ML-r2SCAN+rVV10 predicts that amorphous Zr58Bi23Pb11Ti8 oxide (remark: a learned potential made the glass) has a formation energy of -2.95 eV/atom.
ML-r2SCAN+rVV10 predicts that amorphous Sb<sub>55</sub>Te<sub>19</sub>Se<sub>26</sub> (remark: a learned potential made the glass) has a formation energy of -0.03 eV/atom.
ML-r2SCAN+rVV10 predicts that amorphous Al<sub>0.7</sub>La<sub>0.16</sub>Ba<sub>0.14</sub>O<sub>0.838</sub>N<sub>0.394</sub> (remark: a learned potential made the glass) has a formation energy of -2.65 eV/atom.
ML-r2SCAN+rVV10 gives amorphous 50.9Al<sub>2</sub>O<sub>3</sub>·30.9Ga<sub>2</sub>O<sub>3</sub>·18.2SiO<sub>2</sub> (remark: a learned potential made the glass) a formation energy of -2.76 eV/atom.
ML-r2SCAN+rVV10 predicts that amorphous Sn<sub>12</sub>Ge<sub>27</sub>Te<sub>61</sub> (remark: a learned potential made the glass) has a formation energy of 0.01 eV/atom.
ML-r2SCAN+rVV10 predicts that amorphous Al<sub>0.36</sub>Mg<sub>0.34</sub>Zr<sub>0.3</sub>O<sub>1.058</sub>N<sub>0.281</sub> (remark: a learned potential made the glass) has a formation energy of -2.83 eV/atom.
ML-r2SCAN+rVV10 gives amorphous 63.7HfO<sub>2</sub>·25Al<sub>2</sub>O<sub>3</sub>·11.2SiO<sub>2</sub> (remark: a learned potential made the glass) a formation energy of -3.47 eV/atom.
ML-r2SCAN predicts that amorphous Fe52P19Co29 (remark: a learned potential made the glass) has a formation energy of -0.11 eV/atom.
ML-r2SCAN+rVV10 predicts that amorphous Rh13Mg14S73 (remark: a learned potential made the glass) has a formation energy of -0.49 eV/atom.
ML-r2SCAN+rVV10 gives amorphous B<sub>50</sub>C<sub>36</sub>H<sub>14</sub> (ρ = 2.249 g/cm³) (remark: a learned potential made the glass) a formation energy of 0.29 eV/atom.
ML-r2SCAN+rVV10 predicts that amorphous 35.3P<sub>2</sub>O<sub>5</sub>·56.1ZnO·8.6Ga<sub>2</sub>O<sub>3</sub> (remark: a learned potential made the glass) has a formation energy of -2.21 eV/atom.
ML-r2SCAN+rVV10 gives amorphous 40.8In<sub>2</sub>O<sub>3</sub>·36.6WO<sub>3</sub>·22.5SiO<sub>2</sub> (remark: a learned potential made the glass) a formation energy of -2.14 eV/atom.
ML-r2SCAN+rVV10 gives amorphous Ge64Nb26Si10 oxide (remark: a learned potential made the glass) a formation energy of -2.15 eV/atom.
ML-r2SCAN+rVV10 predicts that amorphous Ge<sub>28</sub>Se<sub>41</sub>S<sub>31</sub> (remark: a learned potential made the glass) has a formation energy of -0.19 eV/atom.
ML-r2SCAN+rVV10 predicts that amorphous Mg<sub>35</sub>As<sub>38</sub>Te<sub>27</sub> (remark: a learned potential made the glass) has a formation energy of -0.49 eV/atom.
ML-r2SCAN+rVV10 gives amorphous Si<sub>84</sub>N<sub>11</sub>H<sub>5</sub> (ρ = 2.368 g/cm³) (remark: a learned potential made the glass) a formation energy of 0.07 eV/atom.